These calculated values have been blurred a little, so none is exact.

Approximate r2SCAN+rVV10 with HSE06 band edges puts the conduction offset (film less substrate) for Fm-3m GeTe(110) on P41212 SiO2(100) at about -2.39 eV.
Within approximate r2SCAN+rVV10 with HSE06 band edges, the conduction offset (film less substrate) for CaPtO₃(110) on GdAlO₃(100) (remark: 4f levels left out) comes to about -2.96 eV.
Approximate r2SCAN+rVV10 with HSE06 band edges puts the conduction offset (film less substrate) for KI(100) on cubic C(100) at about -1.04 eV.
In approximate r2SCAN+rVV10 with HSE06 band edges, the conduction offset (film less substrate) associated with I-42d CuAlTe2(110) on I4/mmm CsAuCl3(112) is 1.71 eV.
Applied to Li₃NbO₄(100) on cubic BN(100), approximate r2SCAN+rVV10 with HSE06 band edges gives the conduction offset (film less substrate) as about -3.0 eV.
If you need the conduction offset (film less substrate) for Pn-3m SiC2N4(110) on Pm-3m PbTiO3(110), approximate r2SCAN+rVV10 with HSE06 band edges gives about 2.55 eV.
The approximate r2SCAN+rVV10 with HSE06 band edges number for the conduction offset (film less substrate) of Zr₃GeO₈(101) on SnWO₄(100) is 1.81 eV.
We consider ZnSiAs₂(100) on hexagonal CuAlO₂(101̄0), for which the approximate r2SCAN+rVV10 with HSE06 band edges conduction offset (film less substrate) is -0.73 eV.
We report the approximate r2SCAN+rVV10 with HSE06 band edges conduction offset (film less substrate) for NbRuSb(110) on Ba₂SnO₄(001) as about -0.3 eV.
Entry for ZnTiO₃(0001) on SrCaSi(100): approximate r2SCAN+rVV10 with HSE06 band edges conduction offset (film less substrate) = 0.21 eV.
Result for CaCd₂P₂(0001) on Ag₅SbS₄(110), approximate r2SCAN+rVV10 with HSE06 band edges level, conduction offset (film less substrate): about 1.70 eV.
We report the approximate r2SCAN+rVV10 with HSE06 band edges conduction offset (film less substrate) for F-43m ZnSe(110) on P63/m Si3N4(10-10) as about -2.76 eV.
The conduction offset (film less substrate) for R-3m YOF(0001) on C2/c Ta2O5(110), according to approximate r2SCAN+rVV10 with HSE06 band edges, is about 1.34 eV.
For a system consisting of SrS(100) on BaHBr(001), the approximate r2SCAN+rVV10 with HSE06 band edges conduction offset (film less substrate) is about 0.03 eV.
The table lists the approximate r2SCAN+rVV10 with HSE06 band edges conduction offset (film less substrate) for LiH(100) on BaF₂(110) as -0.7 eV.
Note on P63/mmc SrAgP(10-12) on P41212 MgAs4(101): conduction offset (film less substrate) with approximate r2SCAN+rVV10 with HSE06 band edges is 0.8 eV.
We consider SrTiO₃(100) on SrCuAs(101̄0), for which the approximate r2SCAN+rVV10 with HSE06 band edges conduction offset (film less substrate) is -0.23 eV.
